Estimated by a model fitted to DFT

polar orthorhombic HfO2, As_O-N_i complex
functional: ML-predicted HSE06
binding energy of the complex formed via As_O(-1) + N_i(-1) → As_O–N_i(-2): 0.06 eV

SiC (P63mc), diffusing Co interstitials [+2], 4H
functional: ML-predicted r2SCAN
rate-limiting migration barrier: 2.4 eV